# Learned estimates of DFT results for possibly hypothetical materials (not calculations)

Calculations on amorphous Mg₀.₅₃Si₀.₃₁Al₀.₁Ta₀.₀₆O₁.₄₅ with ML-r2SCAN meta-GGA (remark: a learned potential made the glass) yield an energy of formation (E_form) of -2.95 eV/atom.

With ML-r2SCAN meta-GGA, we obtain for Rh5Pt7 in P-1 an estimated band gap E_g of 0.00 eV.

Calculations on HfZrNbTe2 in I4mm with ML-r2SCAN+rVV10 yield an estimated band gap E_g of 0.00 eV.

Calculations on CeOBr2 in P42/m with ML-r2SCAN+rVV10 yield an effective mass of electrons of 32 mₑ.